Rough figures, taken from calculations and perturbed at random.

As for In on Ga's site next to O on N's site in wurtzite GaN (P63mc), the binding energy E_b (positive means attraction) for neutral defects with approximate HSE06 comes out at 0.2 eV.
With approximate HSE06, the binding energy E_b (positive means attraction) for neutral defects for Sc_Ti–H_i in tetragonal TiSrO3 (I4/mcm, No. 140) (remark: sensitive to the host's soft mode; the perfect host can distort, which the reference lacks) is 3.1 eV.
The approximate HSE06 binding energy E_b (positive means attraction) for neutral defects for Ca_Ga–P_N in GaN (remark: Ca_Ga–P_N can rearrange into a lower defect) is about 0.10 eV.
[approximate HSE06] The binding energy E_b (positive means attraction) for neutral defects for Li_Mg–Va_O in MgO is 4.2 eV.
According to approximate HSE06, the binding energy E_b (positive means attraction) for neutral defects for Al on Ga's site next to F on O's site in β-Ga2O3 (C2/m) equals about -0.5 eV.
The table lists the approximate HSE06 binding energy E_b (positive means attraction) for neutral defects for Si_Ge–H_i in Ge as about 0.50 eV.
Note that the approximate HSE06 binding energy E_b (positive means attraction) for neutral defects for S on O's site next to interstitial F in α-quartz SiO2 (P3221) (remark: F_i can rearrange into a lower defect) is 2.57 eV.
Result for Te on As's site next to interstitial H in zinc-blende AlAs (F-43m), approximate HSE06 level, binding energy E_b (positive means attraction) for neutral defects: 2.55 eV.
Within approximate HSE06, the binding energy E_b (positive means attraction) for neutral defects for S_N–Va_B in zinc-blende BN (remark: S_N–v_B(0) has rearranged away from the named sites) comes to 8.0 eV.
[approximate HSE06] The binding energy E_b (positive means attraction) for neutral defects for Be_Ga–Mg_Ga in GaAs is -0.1 eV.
Here the binding energy E_b (positive means attraction) for neutral defects for Al_Y–F_O in cubic Y2O3 is given by approximate HSE06 as 1.08 eV.
The binding energy E_b (positive means attraction) for neutral defects obtained with approximate HSE06 for S_O–Zr_Si in alpha-quartz SiO2 is -0.09 eV.
Applied to Be on Ga's site next to Zn on Ga's site in β-Ga2O3 (C2/m), approximate HSE06 gives the binding energy E_b (positive means attraction) for neutral defects as 0.18 eV.
The approximate HSE06 data give the binding energy E_b (positive means attraction) for neutral defects for Ge_Si–O_N in β-Si3N4 (remark: the host may rearrange around O_N(0)) as 1.14 eV.
Using approximate HSE06, we find that the binding energy E_b (positive means attraction) for neutral defects for Sb_Ge–F_i in Ge is about 0.70 eV.
